Estimates for ideal, clean interfaces

Q: What does estimated r²SCAN+rVV10 give for TaB₂(10-12) deposited on Nb₃Ge(110)?
A: The ideal work of separation is 4.57 J m-2.

Task: estimate the estimated r²SCAN+rVV10 result for Nb₂B₃(010) deposited on Ti₂N(110).
Answer: ideal work of separation 3.94 J m-2

Task: estimate the estimated r²SCAN+rVV10 result for Ca(111) on OsO2(110) (rutile structure) (remark: this method has passed no lab check, and failed one on pairs that react).
Answer: ideal work of separation 3.81 J m-2

Q: What does estimated r²SCAN+rVV10 give for Cmcm Pd3S(110) on Fm-3m Pb(100)?
A: The ideal work of separation is 2.12 J m-2.

Q: What does estimated r²SCAN+rVV10 give for the V(110)–ZrN(110) interface (remark: this method has passed no lab check, and failed one on pairs that react)?
A: The ideal work of separation is 4.22 J m-2.

Q: What does estimated r²SCAN+rVV10 give for NiAl(110) on Al-ended Ti3AlC2(0001) (312 MAX structure) (remark: this method has passed no lab check, and failed one on pairs that react)?
A: The ideal work of separation is 2.85 J m-2.

Task: estimate the estimated r²SCAN+rVV10 result for K(100) deposited on SrGeO₃(11-1) (remark: this method failed a lab check: work of separation).
Answer: ideal work of separation 0.51 J m-2

Q: What does estimated r²SCAN+rVV10 give for NbRh₃(100) deposited on Gd₂BiO₂(101)?
A: The ideal work of separation is 2.36 J m-2.

Q: What does estimated r²SCAN+rVV10 give for Pm-3m SrTl(110) on I4/mmm OsAl2(001) (remark: this method failed a lab check: work of separation)?
A: The ideal work of separation is 1.74 J m-2.

Q: What does estimated r²SCAN+rVV10 give for the Al(001)–V-terminated V₂AlC(0001) interface (remark: this method has passed no lab check, and failed one on pairs that react)?
A: The ideal work of separation is 4.26 J m-2.

Task: estimate the estimated r²SCAN+rVV10 result for PaIr₃(110) deposited on Cs₂P₃(001) (remark: this method failed a lab check: work of separation).
Answer: ideal work of separation 0.62 J m-2

Task: estimate the estimated r²SCAN+rVV10 result for the Al(111)–corundum-type In₂O₃(0001) interface (remark: this method failed a lab check: a work of adhesion's change between two substrates).
Answer: ideal work of separation 2.53 J m-2